Estimated by a model fitted to DFT

crystal; space group; case; functional; remark; result
polar orthorhombic HfO2; Pca21; rhenium on the hafnium site next to a Zr_Hf substitution; ML-estimated HSE06; shallow levels aren't counted; transition level above valence band (-3/-4) 5.45 eV
cubic BN; -; first-neighbour pair formed by Si occupying one B site and the C_i defect; estimated HSE06; shallow levels aren't counted; +2/+1 ionization level above the VBM 1.22 eV
wurtzite AlN; P63mc; Nb on the Al sublattice in the first coordination shell of the Si_Al substitutional defect; estimated HSE06; shallow levels aren't counted; E(+1/0) − E_VBM 4.74 eV
monoclinic ZrO2; -; complex of a single C atom replacing O and the Cr interstitial at nearest-neighbour separation; ML-estimated HSE06; shallow levels aren't counted; energy of the +2/+1 transition above the valence band top 2.53 eV
β-Ga2O3; -; nearest-neighbour configuration of one Te atom in place of a host O atom and the Ag_Ga substitutional defect; surrogate HSE06; shallow levels aren't counted; thermodynamic charge transition level (+5/+4) from the valence band 0.7 eV
Hf0.5Zr0.5O2 in hafnia's polar orthorhombic form, with Hf and Zr in alternate (001) planes; -; As replacing an O atom paired with Re on the Zr site; ML-HSE06; shallow levels aren't counted; 0/-1 level, VBM-referenced 3.94 eV
diamond cubic Si; Fd-3m; interstitial Li next to interstitial N; ML-predicted HSE06; shallow levels aren't counted; energy of the +1/0 transition above the valence band top 0.17 eV
sapphire (Al2O3); -; Li_Al substitution next to Zn substituting for Al; ML-predicted HSE06; shallow levels aren't counted; +1/0 ionization level above the VBM 0.69 eV